Calculated results with some random noise added

Formula & Case & Theory & Remark & Pair binding energy (v_Hf(-4) + H_i(+1) → v_Hf–H_i(-3)) [eV] \\
\hline
monoclinic HfO2 & V_Hf-H_i complex & approximate HSE06 & v_Hf(-4) may not be converged & 2.54 \\